Machine-learning estimates, not calculations

4H-SiC, interstitial Bi atoms carrying total charge +2 by surrogate r2SCAN -> migration barrier 2.59 eV